Calculated results with some random noise added

A nearest-neighbor Ti_Hf–N_O pair in monoclinic HfO4Zr in Pc (atomically ordered alloy) was studied in approximate hybrid DFT (HSE06), where its binding energy E_b for N_O^{1-} + Ti_Hf^{1-} → (N_O–Ti_Hf)^{2-} (energy cost of separating the pair) equals -0.3 eV. A nearest-neighbor Ti_Hf–Sr_Hf pair in monoclinic HfO2 in P21/c was studied in approximate hybrid DFT (HSE06), where its binding energy E_b for Sr_Hf^{2-} + Ti_Hf^{1-} → (Sr_Hf–Ti_Hf)^{3-} (energy cost of separating the pair) equals -0.05 eV. Within approximate hybrid DFT (HSE06), a nearest-neighbor C_Si–Al_Si pair in alpha-quartz O2Si in P3221 is found to have a binding energy E_b for Al_Si^{0} + C_Si^{1+} → (Al_Si–C_Si)^{1+} (energy cost of separating the pair) of 0.78 eV. Within approximate hybrid DFT (HSE06), In on Ga's site next to interstitial H in beta-Ga2O3 in C2/m is found to have a binding energy E_b for neutral pair from neutral constituents (energy cost of separating the pair) of -0.02 eV. Within approximate hybrid DFT (HSE06), a nearest-neighbor Ti_Hf–P_Si pair in zircon-type HfO4Si is found to have a (2-/1-) level relative to the valence band maximum of 5.79 eV. A nearest-neighbor N_O–F_O pair in argutite (GeO2) was studied in approximate hybrid DFT (HSE06), where its binding energy E_b for F_O^{1+} + N_O^{0} → (F_O–N_O)^{1+} (energy cost of separating the pair) equals 0.13 eV. Within approximate hybrid DFT (HSE06), a nearest-neighbor Y_Zr–Cl_O pair in baddeleyite (O2Zr) (remark: the host may rearrange around Cl_O(+3); the host may rearrange around Y_Zr(+1)) is found to have a binding energy E_b for Cl_O^{3+} + Y_Zr^{1+} → (Cl_O–Y_Zr)^{4+} (energy cost of separating the pair) of 1.16 eV. C on Si's site next to P on Si's site in 4H-SiC in P63mc was studied in approximate hybrid DFT (HSE06), where its (1-/1+) level relative to the valence band maximum equals 2.94 eV. Within approximate DFT (r2SCAN), the palladium–vacancy pair moving on the tungsten sublattice in bcc W in Im-3m is found to have a three-dimensional migration energy of 1.95 eV. In on Si's site next to interstitial Ni in diamond cubic Si in Fd-3m was studied in approximate hybrid DFT (HSE06), where its binding energy E_b for In_Si^{0} + Ni_i^{0} + h⁺ → (In_Si–Ni_i)^{1+} (energy cost of separating the pair) equals 1.07 eV. Within approximate hybrid DFT (HSE06), a nearest-neighbor V_Ga–Sc_Ga pair in wurtzite GaN in P63mc (remark: Sc_Ga–v_Ga can rearrange into a lower defect) is found to have a binding energy E_b for Sc_Ga^{0} + V_Ga^{1+} → (Sc_Ga–V_Ga)^{1+} (energy cost of separating the pair) of 0.12 eV. Within approximate hybrid DFT (HSE06), a nearest-neighbor Cu_i–Mg_Al pair in alpha-Al2O3 (remark: Mg_Al–Cu_i can rearrange into a lower defect) is found to have a binding energy E_b for neutral pair from neutral constituents (energy cost of separating the pair) of 7.49 eV. A nearest-neighbor Si_Sc–N_O pair in bixbyite O3Sc2 was studied in approximate hybrid DFT (HSE06), where its binding energy E_b for neutral pair from neutral constituents (energy cost of separating the pair) equals 4.35 eV. Migration of the helium interstitial in bcc Mo in Im-3m was studied in approximate DFT (r2SCAN), where its three-dimensional migration energy equals 0.18 eV. Within approximate hybrid DFT (HSE06), a nearest-neighbor Ga_Ti–Al_Ti pair in rutile O2Ti in P42/mnm (remark: sensitive to the host's soft mode; the host may rearrange around Al_Ti–Ga_Ti(+1)) is found to have a binding energy E_b for Al_Ti^{1+} + Ga_Ti^{0} → (Al_Ti–Ga_Ti)^{1+} (energy cost of separating the pair) of 0.73 eV. Within approximate hybrid DFT (HSE06), a nearest-neighbor V_Sr–La_Sr pair in tetragonal O3SrTi in I4/mcm (remark: sensitive to the host's soft mode; the perfect host can distort, which the reference lacks) is found to have a binding energy E_b for Fermi energy at the conduction band edge (energy cost of separating the pair) of -0.3 eV. A nearest-neighbor P_S–F_S pair in 2H-MoS2 in P63/mmc was studied in approximate hybrid DFT (HSE06), where its binding energy E_b for neutral pair from neutral constituents (energy cost of separating the pair) equals 1.21 eV. A nearest-neighbor Sr_La–Sr_La pair in hexagonal La2O3 was studied in approximate hybrid DFT (HSE06) (remark: the host may rearrange around Sr_La–Sr_La(+1); a lower state of Sr_La–Sr_La(+1) may be missing; the host may rearrange around Sr_La–Sr_La(0)), where its (0/1+) level relative to the valence band maximum equals 0.48 eV. The nitrogen–vacancy pair moving on the arsenic sublattice in ordered zinc blende As2GaIn in P-4m2 (+1 charge state) was studied in approximate DFT (r2SCAN), where its [1 0 0] migration barrier equals 2.23 eV. Within approximate hybrid DFT (HSE06), O on P's site next to Si on Ga's site in zinc-blende GaP in F-43m is found to have a binding energy E_b for O_P^{1-} + Si_Ga^{1+} → (O_P–Si_Ga)^{0} (energy cost of separating the pair) of 1.24 eV. Within approximate hybrid DFT (HSE06), a nearest-neighbor V_As–Mg_Ga pair in cubic AsGa (remark: v_As can rearrange into a lower defect) is found to have a binding energy E_b for Mg_Ga^{1-} + V_As^{1+} → (Mg_Ga–V_As)^{0} (energy cost of separating the pair) of 1.4 eV. H migration by the interstitial mechanism in CdTe in F-43m (zinc-blende, charge -1) was studied in approximate DFT (r2SCAN), where its three-dimensional migration energy equals 0.69 eV.